Compound & Symmetry & Functional & Frohlich coupling strength for holes \\
\hline
C10H12S14Y2 & P-1 & ML-r2SCAN+rVV10 and r2SCAN & 3.4 \\